According to ML-r2SCAN meta-GGA, crystalline PtAuN2 on amorphous HfO2 with 4.5 O/nm² between them (remark: a learned potential made the glass) has a work of separation W_sep without relaxation of 2.75 J/m².
At the ML-RPBE level, the (010) surface of AlNiSn4 [Cmcm] shows a surface energy σ of 0.23 J/m².